Values estimated by a neural network for possibly hypothetical materials (not calculations)

At the ML-r2SCAN level, triclinic AgMgGe22O46 (P-1, #2) shows an electron effective mass m* of 6.2 m₀. According to ML-HSE06 with spin-orbit coupling where it matters, over all directions, monoclinic Zr8Mo15O60(SeO4) (Cm, #8) has an electron effective mass m* of 2.15 m₀. According to ML-r2SCAN, triclinic Ba3Co2Cu4Ge3Se3S9 (P-1, #2) has an electron effective mass m* of 6.3 m₀. At the ML-r2SCAN level, orthorhombic magnesium titanate (Pnma, #62) shows an electron effective mass m* of 1.21 m₀. At the ML-r2SCAN+rVV10 level, C2H9NO6P2 (P-1) shows an electron effective mass m* of 0.71 m₀. At the ML-r2SCAN level, orthorhombic Hf2Ga4Sn3O16 (Pmc21, #26) shows an electron effective mass m* of 0.33 m₀. At the ML-r2SCAN+rVV10 level, monoclinic RbKIn2Br4 (P2/m, #10) shows an electron effective mass m* of 0.47 m₀. According to ML-r2SCAN+rVV10, rhombohedral Na3Ag3Sb2 (R-3m, #166) has an electron effective mass m* of 0.219 m₀. According to ML-r2SCAN+rVV10, monoclinic C16H14BrNbO4 (Pc, #7) has an electron effective mass m* of 9.3 m₀. According to ML-r2SCAN+rVV10, monoclinic CsNb3H2S4Cl12 (Pc, #7) has an electron effective mass m* of 13.6 m₀. According to ML-r2SCAN, monoclinic lead sulfate (P21/c, #14) has an electron effective mass m* of 0.91 m₀. According to ML-r2SCAN, orthorhombic LiSrYO3 (Pnma, #62) has an electron effective mass m* of 0.83 m₀. At the ML-r2SCAN+U level, rhombohedral Cu20Fe2O13 (R-3m, #166) shows an electron effective mass m* of 3.1 m₀. According to ML-r2SCAN, InGa7Nb8O32 (Cm) has an electron effective mass m* of 4.0 m₀. At the ML-r2SCAN level, YErNbSbO8 (P-1) shows an electron effective mass m* of 2.24 m₀. At the ML-r2SCAN+rVV10 level, monoclinic C10H12ClNO2 (C2/m, #12) shows an electron effective mass m* of 5.6 m₀. At the ML-r2SCAN level, Bi2CuPdO6 (R3) shows an electron effective mass m* of 1.49 m₀. At the ML-r2SCAN, without spin-orbit coupling, over all directions level, trigonal Mg32TeSe25S6 (P3m1, #156) shows an electron effective mass m* of 0.256 m₀. At the ML-r2SCAN+rVV10 level, tetragonal CdZn2BeTe4 (P-42m, #111) shows an electron effective mass m* of 0.195 m₀. According to ML-r2SCAN, Cu2ScAlCr8S16 (P-4m2) has an electron effective mass m* of 1.01 m₀. At the ML-r2SCAN level, tetragonal Ca2ScO3F (I4mm, #107) shows an electron effective mass m* of 0.72 m₀. According to ML-r2SCAN+rVV10, C16H12ClFO2S (P-1) has an electron effective mass m* of 7.4 m₀. At the ML-r2SCAN level, orthorhombic La3NbO4Te2F2 (Pnma, #62) shows an electron effective mass m* of 3.0 m₀. According to ML-r2SCAN+U, LiNiRuO4 (P-421m) has an electron effective mass m* of 2.07 m₀. At the ML-r2SCAN+U level, triclinic CoSb(PO4)2 (P-1, #2) shows an electron effective mass m* of 1.51 m₀. According to ML-r2SCAN+rVV10, monoclinic Cs2UPu2S6 (C2/m, #12) has an electron effective mass m* of 8.0 m₀. According to ML-r2SCAN, triclinic Sn2As2O7 (P-1, #2) has an electron effective mass m* of 1.21 m₀. At the ML-r2SCAN level, orthorhombic KNaReH9 (Pnma, #62) shows an electron effective mass m* of 2.9 m₀. According to ML-r2SCAN+rVV10, tetragonal C8H16Cu4I4S4 (P4/n, #85) has an electron effective mass m* of 1.22 m₀. According to ML-r2SCAN+rVV10, (NH4)2SO4 (Pnma) has an electron effective mass m* of 0.55 m₀. According to ML-r2SCAN+U, Hg4Ti4O11 (P1) has an electron effective mass m* of 1.19 m₀. According to ML-r2SCAN+rVV10, monoclinic C11H14N2O5 (P21, #4) has an electron effective mass m* of 8.7 m₀.